Estimated by a model fitted to DFT

Q: What does estimated r2SCAN+rVV10 give for Cmcm Fe3Al2Si4(001) on P-3m1 HfS2(0001) (remark: this method failed a lab check: work of separation)?
A: The interface separation energy is 1.29 J/m².

Q: What does estimated r2SCAN+rVV10 give for a film of I4/mmm MoSi2(110) on Pm-3m NiAl(110)?
A: The interface separation energy is 3.5 J/m².

Q: What does estimated r2SCAN+rVV10 give for a film of Fd-3m PrPt2(100) on Fd-3m YRh2(100)?
A: The interface separation energy is 4.39 J/m².

Task: estimate the estimated r2SCAN+rVV10 result for a film of Pmmn CuTe(001) on Im-3m Ir3Ge7(100).
Answer: interface separation energy 0.65 J/m²